# Machine-learning estimates

Li2Mg4InGa3Al2Te10 (P2), neutral Ga vacancy, Ga-rich; ML-r²SCAN+rVV10; defect formation energy 0.3 eV
non-crystalline indium-gallium-selenium (35 at.% In, 9 at.% Ga and 56 at.% Se); ML-r²SCAN+rVV10 (remark: a learned potential made the glass); energy of formation -0.6 eV/atom
CuPd(110)/M′-fergusonite-structured yttrium tantalate (−111); ML-r²SCAN+rVV10 (remark: this method failed a lab check); ideal work of separation (W_sep) 1.0 J/m2
non-crystalline germanium-antimony-selenium-sulfur (3 at.% Ge, 7 at.% Sb, 72 at.% Se and 18 at.% S); ML-HSE06 (remark: a learned potential made the glass); predicted electronic band gap ignoring tail states 2.1 eV
Au5Al (Cmmm); ML-r2SCAN; bulk modulus 149 GPa
BeSb2 (P42/ncm), (100) surface; ML-r²SCAN+rVV10; valence band maximum below the vacuum level 4.7 eV
Hf6(ZrN2)Zr2N3 (P-3m1); ML-r2SCAN; formation enthalpy -1.4 eV/atom
tetragonal Al5Ni29P5 (P4mm, #99); ML-r2SCAN; intrinsic resistivity at 300 K 33 μΩ cm
junction between In0.625Al0.25Ga0.125As0.3125P0.6875 and aluminum arsenide grown on GaAs(110); ML-HSE06 + spin-orbit coupling (remark: this method failed a lab check); CBO (AlAs relative to In0.625Al0.25Ga0.125As0.3125P0.6875) 0.0 eV
trigonal CrS4W2 (P3m1, #156); ML-r2SCAN; formation enthalpy -0.7 eV/atom
monolayer PdS2 on CoSi2(111); ML-r²SCAN+rVV10 with HSE06 band edges (remark: this method failed a lab check); Ec − EF at the interface 0.8 eV
gallium nitride–amorphous Zr0.7Ti0.3O2 interface; ML-r²SCAN with hybrid band edges (remark: a learned potential made the glass; this method failed a lab check); CBO (Zr0.7Ti0.3O2 relative to GaN) 1.0 eV
Cd2NbAmO6 (P-1); ML-r²SCAN+U; conduction-band effective mass 9 m_0
film of P63/mmc Ti2AlN(0001) on P21/m hexaindium heptasulfide (001); ML-r²SCAN+rVV10 with HSE06 band edges (remark: this method failed a lab check); Ec − EF at the interface 0.0 eV
KTa0.25Nb0.75O3/BaSnO3 on La0.5Bi0.5LuO3(001); an ML model of a dielectric-dependent hybrid + spin-orbit coupling (remark: this method failed a lab check); VBO (KTa0.25Nb0.75O3 relative to BaSnO3) 0.6 eV
monoclinic B15Dy3O30Sc2 (C2, #5); ML-r2SCAN (remark: 4f levels left out); predicted Eg 5.4 eV